Estimates only: a machine-learned model predicted what each named method would give, and no value below is a calculation or measurement. Some random noise has been added.

The entry for an overlayer of CuAu(101) on SnO2(101) (rutile structure) with C at a dose of 6.6e14 cm^-2 at the buried interface (remark: this method failed a lab check: a work of adhesion's change between two substrates) records the ML-r2SCAN+rVV10 interfacial work of separation (both surfaces relaxed, impurity retained by the one that binds it more strongly) as 0.6 J/m2.
We report the ML-r2SCAN separation energy per unit area (after relaxation, impurity kept on the side that minimizes the energy) for HfO2(-111) (baddeleyite structure) coated with Au(001), with Cr at 0.60 monolayer coverage at the boundary (remark: not checked against measurements) as about 1.1 J/m2.
The binding energy (cost of moving the two defects far apart, all species neutral) for the 1NN complex of Zr on the Si sublattice with substitutional Ca on the Ge site in SiGe, according to ML-HSE06, is 2.56 eV.
The ML-r2SCAN value of the film-substrate work of separation (including relaxation, with the impurity remaining on the surface where it is more stable) for the Au(001)/OsO2(110) (rutile structure) stack with B at 0.56 monolayer coverage between the layers (remark: not checked against measurements) is 1.70 J/m2.
Estimated binding energy for the Cd_Si substitutional defect and a single Ba atom replacing Ge side by side in SiGe (remark: all defects neutral) (ML-HSE06): 1.7 eV.
For Hf substituting for Zn next to Se on the O sublattice in ZnO, ML-HSE06 gives the binding energy (drop in energy from two distant neutral defects to one neutral pair) as -0.54 eV.
For the film-substrate work of separation (including relaxation, with the impurity remaining on the surface where it is more stable) for the Cu(111)/Sc-ended ScB2(0001) (aluminium diboride structure) boundary decorated with 10.4 F atoms per square nanometre (remark: not checked against measurements), the ML-r2SCAN value is 0.3 J/m2.
In this work, the segregation energy (dopant energy at the best interface site minus that inside the semiconductor) for substitutional S on the Si site where CrGe meets Si(111) (remark: an idealized interface) at the ML-r2SCAN level is -2.6 eV.
Here the binding energy for Sc substituting for Sn as a nearest neighbour of W at an interstitial site in litharge-type SnO (remark: all defects neutral) is given by ML-HSE06 as about -0.22 eV.
In this work, the segregation energy (dopant energy at the best interface site minus that inside the semiconductor) for an extra Pd atom between lattice sites at the buried interface of Pd (fcc)-covered SiGe(110) (remark: an idealized interface) at the ML-r2SCAN level is -2.2 eV.
Going by ML-r2SCAN+rVV10, the relaxed separation energy per unit area for the interface between Y(0001) and Ta-ended Ta2B(001) (CuAl2 structure) containing 13.5 atoms of C per square nanometre (remark: this method has passed no lab check, and failed one on pairs that react) should be about 4.1 J/m².
We report the ML-HSE06 binding energy (separated minus paired, all defects neutral) for the Bi-on-As substitution and Cd at a site normally held by B in adjacent positions in the BAs lattice as about -0.2 eV.
Going by ML-r2SCAN, the segregation energy (dopant energy at the best interface site minus that inside the semiconductor) for the Zn_i defect at the Si(111) face beneath a layer of CoSi2 (remark: an idealized interface) should be -0.6 eV.
